Estimates, from a fitted model

For each compound: ML-estimated highest phonon frequency [cm⁻¹]; ML-estimated average volume per atom [Å³]; ML-estimated Debye temperature [kelvins]; ML-estimated heat conductivity [W/(m K)]; ML-estimated melting point [K]
Be$_{2}$As$_{0.8}$P$_{1.2}$O$_{7}$ is 1300, 11.0, 610, 5.1, 1277
YbTlTeS is 240, 29, 150, 0.90, 1329
LiSn$_{2}$As$_{2}$ is 290, 23, 230, 6.4, 896
La1.71Nd1.29PO7 is 980, 14.1, 410, 1.71, 2099
Na$_{2}$GeN$_{2}$ is 790, 13.9, 470, 7.1, 1201
Cu$_{3}$Nb$_{2}$ZnO$_{9}$ is 840, 11.9, 380, 2.08, 1549
Ba3Ge0.75C0.25I2 is 220, 42, 140, 0.57, 1279
LaVP$_{3}$ is 430, 18.5, 390, 4.45, 1657
Cr$_{2}$GeO$_{4}$ is 720, 11.1, 500, 3.61, 1740
Sn$_{2}$Sm$_{2}$S$_{7}$ is 350, 22, 290, 1.01, 1377
Na$_{2}$Ga$_{3}$Sb is 230, 24, 220, 1.39, 741
AuCO is 1800, 16.2, 190, 3.07, 762
Be$_{3}$As$_{2}$H$_{4}$S$_{10}$ is 1800, 18.5, 280, 2.91, 689
Mg$_{0.2}$Fe$_{0.8}$V$_{2}$H$_{4}$O$_{4}$ is 2200, 8.2, 560, 3.61, 1154
NCuCo2 is 610, 10.3, 400, 14.1, 1277
LuB6 is 1300, 9.5, 590, 42.4, 2598
CsTa(SiO3)3 is 1200, 15.1, 440, 2.45, 1757
ordered Cs$_{1.5}$Na$_{0.5}$O is 330, 27, 140, 0.83, 781
Ba2Bi3O3F7 is 600, 16.5, 230, 0.87, 1111
Se0.95O0.05 is 400, 27, 150, 1.03, 440
KRb2Ce0.03In0.97F6 is 500, 19.0, 260, 1.50, 1352
Cd0.9Mg0.1HI is 1400, 26, 130, 0.73, 545
Te$_{0.4}$S$_{0.6}$ is 350, 27, 170, 1.60, 554
NaDySe$_{2}$ is 190, 26, 250, 2.61, 1716